Estimates for ideal, clean interfaces

SiTe$_{2}$ (0001)/MnPt (110) interface; ML-estimated r2SCAN+rVV10; work of interfacial separation: 1.8 J/m²
CoAl (110) bonded to rutile-type SnO$_{2}$ (110); ML-estimated r2SCAN+rVV10 (remark: this method failed a lab check: a work of adhesion's change between two substrates); work of separation (WoS): 2.15 J/m²
cubic ZnS (111)B/Cs$_{2}$TeCl$_{6}$ (111) interface; ML-estimated r2SCAN+rVV10; work of interfacial separation: 0.47 J/m²
P-3m1 Ni2In3(10-10) on P4/mbm Mo3B2(110); ML-estimated r2SCAN+rVV10; work of interfacial separation: 3.67 J/m²
Mo$_{3}$B$_{2}$ (201)/SiSe$_{2}$ (010) interface; ML-estimated r2SCAN+rVV10 (remark: this method failed a lab check: work of separation); work of interfacial separation: 1.48 J/m²
P4/mmm MnPt(001) on I-42m Cu2CdSnS4(001); ML-estimated r2SCAN+rVV10 (remark: this method failed a lab check: work of separation); work of interfacial separation: 2.3 J/m²
Mo$_{3}$B$_{2}$ (201)/tetragonal GeO$_{2}$ (100) interface; ML-estimated r2SCAN+rVV10 (remark: this method failed a lab check: work of separation); work of interfacial separation: 1.66 J/m²
Pm-3n Nb3Au(110) on Fd-3m HfMo2(110); ML-estimated r2SCAN+rVV10; work of interfacial separation: 5.72 J/m²
Mo (110) bonded to C40-type TaSi$_{2}$ (11$\bar{2}$1); ML-estimated r2SCAN+rVV10 (remark: this method has passed no lab check, and failed one on pairs that react); work of separation (WoS): 4.42 J/m²
Hf$_{5}$Si$_{3}$ (10$\bar{1}$1)/YGe (010) interface; ML-estimated r2SCAN+rVV10; work of interfacial separation: 2.62 J/m²
HoTe (100)/CdTe (100) interface; ML-estimated r2SCAN+rVV10 (remark: this method failed a lab check: work of separation); work of interfacial separation: 0.63 J/m²
InOF (011)/ThSiO$_{4}$ (110) interface; ML-estimated r2SCAN+rVV10; work of interfacial separation: 1.46 J/m²